Machine-learning estimates, not calculations

Within estimated HSE06 hybrid DFT, a N_O-P_O pair in monoclinic hafnia in P2_1/c, monoclinic is found to have a binding energy (positive if they attract) (N_O(+1) + P_O(+5) → N_O–P_O(+6)) of 2.65 eV.
Within ML-HSE06 hybrid DFT, a Li_Si-Zr_Si pair in alpha-quartz silica (remark: shallow levels aren't counted) is found to have a transition level above valence band (+1/0) of 1.57 eV.
V_Si-mediated As_Si diffusion in 4H-silicon carbide in P6_3mc, hexagonal (q = -1) was studied in surrogate r2SCAN meta-GGA, where its migration barrier equals 3.84 eV.
An As_In-Sb_In pair in indium phosphide was studied in ML-HSE06 hybrid DFT, where its binding energy (positive if they attract) (Fermi level at mid-gap) equals 0.13 eV.
An Y_Al-C_i pair in sapphire (aluminum oxide) was studied in estimated HSE06 hybrid DFT, where its binding energy (positive if they attract) (between neutral defects) equals 0.48 eV.
Within ML-predicted HSE06 hybrid DFT, Ge on Zn's site next to Na on Zn's site in zinc-blende ZnS in F-43m is found to have a binding energy (positive if they attract) (Ge_Zn(+2) + Na_Zn(-1) → Ge_Zn–Na_Zn(+1)) of 0.99 eV.
An As_Si-Be_i pair in zirconium silicate in I4_1/amd, tetragonal was studied in surrogate HSE06 hybrid DFT, where its binding energy (positive if they attract) (As_Si(-3) + Be_i(0) → As_Si–Be_i(-3)) equals 1.59 eV.
A Co_i-F_i pair in silicon was studied in ML-predicted HSE06 hybrid DFT, where its binding energy (positive if they attract) (Co_i(+1) + F_i(+1) → Co_i–F_i(+2)) equals -0.14 eV.
Within ML-predicted r2SCAN meta-GGA, Mn migration by the vacancy mechanism in MgO in Fm-3m (rock-salt, on Mg's site, paired with a vacancy of Mg, charge -2) is found to have a migration barrier of 2.06 eV.
Within ML-HSE06 hybrid DFT, In on Ga's site next to Zr on Ga's site in wurtzite GaN in P63mc is found to have a binding energy (positive if they attract) (In_Ga(0) + Zr_Ga(+1) → In_Ga–Zr_Ga(+1)) of 0.02 eV.
Within ML-HSE06 hybrid DFT, a C_O-Ta_In pair in bixbyite indium(III) oxide (remark: shallow levels aren't counted) is found to have a transition level below conduction band (+1/0) of 0.24 eV.
An Ag_Zr-Ta_Hf pair in HZO in Pc, monoclinic (alloy in an ordered configuration) was studied in surrogate HSE06 hybrid DFT, where its binding energy (positive if they attract) (Ag_Zr(-3) + Ta_Hf(-3) → Ag_Zr–Ta_Hf(-6)) equals -0.81 eV.
Within surrogate HSE06 hybrid DFT, a Hf_Al-In_Al pair in aluminum nitride is found to have a binding energy (positive if they attract) (between neutral defects) of 0.14 eV.
Co migration by the interstitial mechanism in GaAs in F-43m (zinc-blende, charge +3) was studied in surrogate r2SCAN meta-GGA, where its migration barrier equals 1.02 eV.
Within ML-HSE06 hybrid DFT, a Sc_Ce-Ni_i pair in ceria (cerium dioxide) is found to have a binding energy (positive if they attract) (between neutral defects) of 2.69 eV.
A Be_Ga-Fe_i pair in beta-gallium(III) oxide was studied in surrogate HSE06 hybrid DFT (remark: shallow levels aren't counted), where its transition level above valence band (+2/+1) equals 0.44 eV.
An Ag_Y-Ge_Y pair in C-type yttria was studied in ML-predicted HSE06 hybrid DFT (remark: shallow levels aren't counted), where its transition level above valence band (0/-1) equals 1.73 eV.
A C_O-Sn_Ge pair in quartz-type germania was studied in ML-HSE06 hybrid DFT (remark: shallow levels aren't counted), where its transition level above valence band (0/-1) equals 4.02 eV.
Interstitial vanadium diffusion in monoclinic zirconium dioxide in P2_1/c, monoclinic (q = +5) was studied in ML-r2SCAN meta-GGA, where its migration barrier equals 1.94 eV.
An As_N-N_O pair in disilicon dinitride oxide in Cmc2_1, orthorhombic was studied in ML-predicted HSE06 hybrid DFT (remark: shallow levels aren't counted), where its transition level above valence band (+2/+1) equals 0.48 eV.